1. Ge–S glass (12 at.% Ge and 88 at.% S): ML-HSE06 (remark: a learned potential made the glass) predicted E_g excluding tail states 3.24 eV
2. silicon scandium aluminum oxide glass (Sc/(Si+Sc+Al) = 0.36, Al/(Si+Sc+Al) = 0.17): ML-r2SCAN (remark: a learned potential made the glass) predicted bandgap with tail states 4.29 eV